Machine-learning estimates, not calculations

Co2MnAl(100) (Fm-3m)/HfN(100) (Fm-3m) junction by estimated r2SCAN+rVV10 → work of separation (WoS) 3.03 J/m^2
Pb2ZrTiO6(110) (I4mm) [perovskite (100)]/K2MgH4(001) (I4/mmm) junction by estimated r2SCAN+rVV10 → work of separation (WoS) 1.55 J/m^2
PtCoO2(01-12) (R-3m)/SrCN2(01-12) (R-3m) junction by estimated r2SCAN+rVV10 (remark: this method failed a lab check: work of separation) → work of separation (WoS) 0.85 J/m^2
Cr5B3(101) (I4/mcm)/Na3AgO2(001) (Ibam) junction by estimated r2SCAN+rVV10 (remark: this method failed a lab check: work of separation) → work of separation (WoS) 1.85 J/m^2
YAg(111) (Pm-3m)/SrCO3(100) (Pnma) junction by estimated r2SCAN+rVV10 (remark: this method failed a lab check: work of separation) → work of separation (WoS) 1.45 J/m^2
TaTe4(100) (P4/mcc)/AcOCl(001) (P4/nmm) junction by estimated r2SCAN+rVV10 (remark: this method failed a lab check: work of separation) → work of separation (WoS) 0.3 J/m^2
ZrTe(10-10) (P-6m2)/Mo(110) (Im-3m) junction by estimated r2SCAN+rVV10 → work of separation (WoS) 1.96 J/m^2
P63/mmc Cd(10-10) on Fm-3m KCl(100) by estimated r2SCAN+rVV10 (remark: this method failed a lab check: work of separation) → work of separation (WoS) 0.26 J/m^2
CoSn2(110) (I4/mcm)/Ga2O3(10-11) (R-3c) junction by estimated r2SCAN+rVV10 (remark: this method failed a lab check: work of separation) → work of separation (WoS) 1.66 J/m^2
Cr2AlC(0001) (P6_3/mmc)/Mg2GeO4(111) (Fd-3m) junction by estimated r2SCAN+rVV10 (remark: this method failed a lab check: work of separation) → work of separation (WoS) 3.38 J/m^2
P-3m1 CaCd2P2(0001) on R-3 SbI3(0001) by estimated r2SCAN+rVV10 → work of separation (WoS) 0.44 J/m^2
Ni5Ge3(100) (C2)/InSe(0001) (P-6m2) junction by estimated r2SCAN+rVV10 (remark: this method failed a lab check: work of separation) → work of separation (WoS) 0.89 J/m^2